Machine-learning estimates, not calculations

Within ML-r2SCAN+rVV10, monoclinic MoO2(010)/cubic ScAl3(111) is found to have a work of separation of 2.7 J m-2.